Machine-learning estimates, not calculations

| Formula | Space group | System | Theory | Result |
|---|---|---|---|---|
| monoclinic HfO₂ | P2₁/c | Mg_Hf–Fe_Hf center | ML-DFT-HSE06 | complex binding energy (neutral pair from neutral constituents, positive means attraction) 0.7 eV |
| 4H-SiC | - | vanadium at an interstitial site next to an aluminum atom occupying a silicon lattice site | ML-predicted DFT-HSE06 | complex binding energy (neutral pair from neutral constituents, positive means attraction) 3 eV |
| alpha-Al₂O₃ | - | Sr_Al–N_O center | ML-DFT-HSE06 | complex binding energy (neutral pair from neutral constituents, positive means attraction) 1.72 eV |
| wurtzite AlN | P6₃mc | C_N–Br_N center | ML-DFT-HSE06 | complex binding energy (neutral pair from neutral constituents, positive means attraction) 3.26 eV |
| wurtzite GaN | P63mc | F on N's site next to W on Ga's site | ML-predicted DFT-HSE06 | complex binding energy (F_N•• + W_Ga• ⇌ (F_N–W_Ga)•••, positive means attraction) -0.77 eV |
| bixbyite In₂O₃ | - | Liᵢ–C_O center | surrogate DFT-HSE06 | complex binding energy (C_O•• + Liᵢ• + 3 e⁻ ⇌ (C_O–Liᵢ)×, positive means attraction) 0.14 eV |